Formula; Space group; System; Method; Isotropic surface stress f (tensile positive) [N/m]
triclinic AuPS₄ (110) surface; No. 2; -; ML-r2SCAN+rVV10; -0.01
tetragonal TiNiCuSi₂ (001) surface; No. 119; -; ML-DFT-r2SCAN; 1.47
orthorhombic Ca₃Ti₂O₇ (150) surface; No. 63; -; ML-DFT-r2SCAN; 0.90
orthorhombic Sc₂ZrO₅ (112) surface; No. 62; -; ML-DFT-r2SCAN; 3.18
LaB2; P6/mmm; (10-12) surface; ML-DFT-r2SCAN; 1.99
monoclinic C₈H₁₀N₄O₂ (111) surface; No. 14; -; ML-r2SCAN+rVV10; 0.17
orthorhombic Ag₂PbMgS₄ (210) surface; No. 33; -; ML-DFT-r2SCAN; 0.17
orthorhombic CaRhSi₂ (100) surface; No. 63; -; ML-DFT-r2SCAN; 1.33
monoclinic BaPoSe₄ (001) surface; No. 12; -; ML-r2SCAN+rVV10; 0.14
TiMoC2; R-3m; (10-11) surface; ML-DFT-r2SCAN; -0.14
InMnSbO; P4/nmm; (101) surface; ML-DFT-r2SCAN; 0.29
orthorhombic InSnSe₂ (100) surface; No. 36; -; ML-DFT-r2SCAN; 0.27
Zr(AsO4)F; C2/m; (110) surface; ML-DFT-r2SCAN; 1.26
orthorhombic Y₃Sn₅ (021) surface; No. 63; -; ML-DFT-r2SCAN; 1.29
monoclinic Li₂Cu₂ZrS₄ (201̄) surface; No. 12; -; ML-DFT-r2SCAN; 0.01
hexagonal TmSiIn (112̄0) surface; No. 194; -; ML-DFT-r2SCAN; 1.62
orthorhombic La₂MgAl₈Ga₄Au (130) surface; No. 44; -; ML-DFT-r2SCAN; 1.75
orthorhombic Mg₃GeO (001) surface; No. 62; -; ML-r2SCAN+rVV10; 0.38
monoclinic Hf₂Cd₃Ni₂Ge₃Bi₈ (203̄) surface; No. 6; -; ML-r2SCAN+rVV10; 0.89
hexagonal Zr₅CdSe (0001) surface; No. 189; -; ML-DFT-r2SCAN; 1.44
As6PTe3Se2; C2/m; (001) surface; ML-DFT-r2SCAN; 0.24
tetragonal Sr₂AgMg₇ (112) surface; No. 115; -; ML-DFT-r2SCAN; 0.27
triclinic Ti₅SiIr₆O₂₄ (011̄) surface; No. 2; -; ML-DFT-r2SCAN; 1.36
tetragonal LuOF (101) surface; No. 129; -; ML-DFT-r2SCAN; 2.63